Surrogate-model predictions

Formula	Theory	Remark	W_sep [J/m2]
P4/nmm TaMoN(001) on Fm-3m ThP(100)	ML-predicted r2SCAN+rVV10	-	1.34
LiGa(111)/niobium-germanium(111) interface	ML-predicted r2SCAN+rVV10	-	2.5
lead(001) on top of Nb-terminated Nb₂AlC(0001)	ML-predicted r2SCAN+rVV10	this method has passed no lab check, and failed one on pairs that react	2.57
Ag₂BaSnS₄(001)/calcium magnesium nitride (101̄1) interface	ML-predicted r2SCAN+rVV10	-	0.62
thallium(0001) on top of niobium disilicide (0001)	ML-predicted r2SCAN+rVV10	this method has passed no lab check, and failed one on pairs that react	1.51
protactinium nitride (100)/nickel monosilicide (111) interface	ML-predicted r2SCAN+rVV10	-	3.04
P63/mmc Ti3Al(0001) on P41212 SiO2(001)	ML-predicted r2SCAN+rVV10	this method failed a lab check: work of separation	2.73
Pd₅B₂(100)/bcc tungsten(110) interface	ML-predicted r2SCAN+rVV10	-	4.5